Surrogate-model predictions

## Rb2PtCl6(110) [Fm-3m] with a Lu2Ti2O7(110) [Fd-3m] overlayer
surrogate r2SCAN+rVV10 results
work of separation per unit area: 0.49 J/m²

## SnO2(101) [P42/mnm] with a SnNb2O6(001) [C2/c] overlayer
surrogate r2SCAN+rVV10 results
work of separation per unit area: 1.7 J/m²

## AgScSe2(10-10) [P-3m1] with a LaCu2(0001) [P6/mmm] overlayer
surrogate r2SCAN+rVV10 results
remark: this method failed a lab check: work of separation
work of separation per unit area: 1.71 J/m²

## Ac(111) [Fm-3m] with a NiMnSb(110) [F-43m] overlayer
surrogate r2SCAN+rVV10 results
work of separation per unit area: 2.07 J/m²

## Li2ZrF6(20-21) [P-31m] with a Li(100) [Im-3m] overlayer
surrogate r2SCAN+rVV10 results
remark: this method failed a lab check: work of separation
work of separation per unit area: 0.53 J/m²

## I4/mcm Mo5Ge3(100) on I4/mmm WSi2(001)
surrogate r2SCAN+rVV10 results
work of separation per unit area: 2.71 J/m²

## BaMg2Sb2(0001) [P-3m1] with a ScRh3(111) [Pm-3m] overlayer
surrogate r2SCAN+rVV10 results
remark: this method failed a lab check: work of separation
work of separation per unit area: 2.04 J/m²

## NdTe(100) [Fm-3m] with an YZn(100) [Pm-3m] overlayer
surrogate r2SCAN+rVV10 results
work of separation per unit area: 1.45 J/m²

## AgBr(110) [Fm-3m] with a GaF3(10-14) [R-3c] overlayer
surrogate r2SCAN+rVV10 results
work of separation per unit area: 0.55 J/m²

## ZnSb(100) [Pbca] with a Co2B(101) [I4/mcm] overlayer
surrogate r2SCAN+rVV10 results
remark: this method failed a lab check: work of separation
work of separation per unit area: 2.25 J/m²

## K3OI(100) [Pm-3m] with a Ru7B3(0001) [P63mc] overlayer
surrogate r2SCAN+rVV10 results
remark: this method failed a lab check: work of separation
work of separation per unit area: 1.81 J/m²

## LaN(100) [Fm-3m] with a Be(0001) [P63/mmc] overlayer
surrogate r2SCAN+rVV10 results
remark: this method failed a lab check: work of separation
work of separation per unit area: 1.65 J/m²